Estimated by a model fitted to DFT

* film of cubic cobalt chromite (110) on orthorhombic strontium hafnate (001): ML-predicted r2SCAN+rVV10 ideal work of separation 3.09 J m-2
* film of tetragonal titanium trialuminide (101) on fcc platinum(111): ML-predicted r2SCAN+rVV10 ideal work of separation 5.1 J m-2